Compound	Theory	Remark	Result
tetragonal Ba4As2O(001)/orthorhombic Ca3GeO(110)	ML-r2SCAN+rVV10 with HSE06 band edges	-	VBM of Ba4As2O relative to Ca3GeO -1.49 eV
Imma SiB3(110) on F-43m SiC(110)	ML-r2SCAN+rVV10 with HSE06 band edges	-	VBM of SiB3 relative to SiC 0.58 eV
I4/mmm Sr4P2O(001) on Fdd2 Sr3As4(010)	ML-r2SCAN+rVV10 with HSE06 band edges	-	VBM of Sr4P2O relative to Sr3As4 -0.20 eV
orthorhombic ZrGeTe4(010)/hexagonal MoTe2(0001)	ML-r2SCAN+rVV10 with HSE06 band edges	-	VBM of ZrGeTe4 relative to MoTe2 0.43 eV
monoclinic As2Te3(201)/trigonal GeO2(10-10)	ML-r2SCAN+rVV10 with HSE06 band edges	-	VBM of As2Te3 relative to GeO2 3.49 eV
tetragonal PbTiO3(100)/orthorhombic FeAs2(101)	ML-r2SCAN+rVV10 with HSE06 band edges	-	VBM of PbTiO3 relative to FeAs2 -1.47 eV
Cmm2 V2MoO8(010) on R-3m RbYS2(10-14)	ML-r2SCAN+rVV10 with HSE06 band edges	-	VBM of V2MoO8 relative to RbYS2 -1.40 eV
rhombohedral Bi2Te2Se(0001)/cubic Ge(110)	ML-r2SCAN+rVV10 with HSE06 band edges	-	VBM of Bi2Te2Se relative to Ge -0.82 eV
cubic CsH(110)/orthorhombic Si2N2O(100), fit 2	ML-r2SCAN+rVV10 with HSE06 band edges	-	VBM of CsH relative to Si2N2O 3.68 eV
cubic Li2S(110)/cubic Si(111), fit 3	ML-r2SCAN+rVV10 with HSE06 band edges	-	VBM of Li2S relative to Si -2.75 eV
P-3m1 BaMg2Sb2(0001) on Pnma La2TiO5(100)	ML-r2SCAN+rVV10 with HSE06 band edges	-	VBM of BaMg2Sb2 relative to La2TiO5 3.59 eV
monoclinic PrNbO4(110)/orthorhombic ZnSiN2(100)	ML-r2SCAN+rVV10 with HSE06 band edges	4f levels left out	VBM of PrNbO4 relative to ZnSiN2 -0.99 eV
Cmcm Sr3Sn2O7(100) on Fd-3m Si(110)	ML-r2SCAN+rVV10 with HSE06 band edges	-	VBM of Sr3Sn2O7 relative to Si -3.25 eV
Pm-3m TlBr(100) on F-43m GaP(100)	ML-r2SCAN+rVV10 with HSE06 band edges	-	VBM of TlBr relative to GaP -0.98 eV
Pm-3m BaZrO3(100) on P4/nmm SrTiN2(001)	ML-r2SCAN+rVV10 with HSE06 band edges	-	VBM of BaZrO3 relative to SrTiN2 -1.65 eV
tetragonal AlGaAs2(001) [zincblende (100)]/cubic BN(100)	ML-r2SCAN+rVV10 with HSE06 band edges	-	VBM of AlGaAs2 relative to BN 1.37 eV
P3121 Te(10-10) on Fm-3m SnF3(100), fit 2	ML-r2SCAN+rVV10 with HSE06 band edges	-	VBM of Te relative to SnF3 2.92 eV
cubic NaF(100)/monoclinic XeF3(10-1)	ML-r2SCAN+rVV10 with HSE06 band edges	-	VBM of NaF relative to XeF3 0.81 eV
I-42m Cu2CdGeTe4(001) on P42/nmc ZrO2(001)	ML-r2SCAN+rVV10 with HSE06 band edges	-	VBM of Cu2CdGeTe4 relative to ZrO2 4.28 eV
trigonal MgCl2(0001)/rhombohedral KLaS2(0001)	ML-r2SCAN+rVV10 with HSE06 band edges	-	VBM of MgCl2 relative to KLaS2 -5.82 eV
cubic SnTe(110)/cubic BN(110)	ML-r2SCAN+rVV10 with HSE06 band edges	-	VBM of SnTe relative to BN 3.46 eV
F-43m AlAs(110) on P-3m1 SrMg2Bi2(10-11)	ML-r2SCAN+rVV10 with HSE06 band edges	-	VBM of AlAs relative to SrMg2Bi2 -1.42 eV
Ia-3 Lu2O3(110) on Fm-3m MgO(100)	ML-r2SCAN+rVV10 with HSE06 band edges	-	VBM of Lu2O3 relative to MgO 0.24 eV
cubic ZnSe(110)/orthorhombic Au2O3(010), fit 3	ML-r2SCAN+rVV10 with HSE06 band edges	-	VBM of ZnSe relative to Au2O3 0.52 eV
monoclinic Gd3BiO3(100)/orthorhombic SiSe2(010)	ML-r2SCAN+rVV10 with HSE06 band edges	4f levels left out	VBM of Gd3BiO3 relative to SiSe2 2.80 eV
tetragonal PtS(001)/rhombohedral Al2O3(0001)	ML-r2SCAN+rVV10 with HSE06 band edges	-	VBM of PtS relative to Al2O3 0.73 eV
cubic BAs(110)/monoclinic ScAl3N4(010) [wurtzite (11-20)]	ML-r2SCAN+rVV10 with HSE06 band edges	-	VBM of BAs relative to ScAl3N4 2.83 eV
P63mc CdSe(0001)A on Fm-3m CaF2(111)	ML-r2SCAN+rVV10 with HSE06 band edges	-	VBM of CdSe relative to CaF2 4.33 eV
orthorhombic GeS(001)/cubic CsF(100)	ML-r2SCAN+rVV10 with HSE06 band edges	-	VBM of GeS relative to CsF 2.33 eV
orthorhombic CaMnO3(010)/tetragonal AlInP2(100) [zincblende (110)]	ML-r2SCAN+rVV10 with HSE06 band edges	-	VBM of CaMnO3 relative to AlInP2 -1.55 eV
tetragonal Ba2SnO4(001)/orthorhombic AlGaN2(110) [wurtzite (10-10)]	ML-r2SCAN+rVV10 with HSE06 band edges	-	VBM of Ba2SnO4 relative to AlGaN2 -1.41 eV
P2/c ScTaO4(110) on Pm-3m CsAu(110)	ML-r2SCAN+rVV10 with HSE06 band edges	-	VBM of ScTaO4 relative to CsAu -3.38 eV